Estimates, from a fitted model

For each compound: ML-estimated band gap E_g [electron-volts]; ML-estimated thermal conductivity [W/(m K)]
La3LuSe5.99S0.01 | 1.31, 0.96
CsSn0.57Ge0.43Br3 | 1.94, 0.438
CuGa$_{0.4}$Cr$_{0.6}$O$_{2}$ | 2.94, 3.94
Cu$_{0.97}$Ag$_{0.03}$Cl$_{2}$ | 2.16, 1.77
SrSnHgTe4 | 0.98, 0.454
HfCdCu$_{2}$Te$_{4}$ | 1.30, 1.66
Sr$_{3}$Ge$_{1.98}$Sn$_{0.02}$S$_{5}$F$_{4}$ | 3.30, 1.37
P2$_{1}$/c Ca$_{2}$P$_{2}$Na$_{4}$O$_{9}$ | 5.84, 1.91
Na$_{2}$CdTe$_{2}$O$_{6}$ | 3.89, 1.22
GaTmO$_{3}$ | 4.89, 7.3
Fd-3m Zn0.61Mg0.39Ga2O4 | 4.71, 7.7
P2$_{1}$/c VCoSr$_{2}$O$_{6}$ | 1.05, 2.75
Pca2$_{1}$ Cs$_{0.9}$K$_{0.1}$IO$_{2}$F$_{2}$ | 4.47, 0.51
WFeTb$_{2}$O$_{6}$ | 0.83, 2.73
NbCs$_{3}$S$_{4}$ | 3.29, 0.82
CsDySe2 | 2.99, 1.60
NaErS$_{1.96}$O$_{0.04}$ | 3.91, 3.26
CsHfWO₆ | 3.60, 2.04
P2$_{1}$/c TeI$_{2}$O$_{8}$ | 3.34, 1.92
KGe2 | 1.02, 7.3
CrO$_{0.95}$F$_{0.05}$ | 1.97, 8.3
AsSBr | 2.40, 1.39
In$_{0.36}$Ga$_{0.64}$N | 2.14, 33.3
Tl$_{2}$O$_{2.97}$S$_{0.03}$ | 2.33, 2.56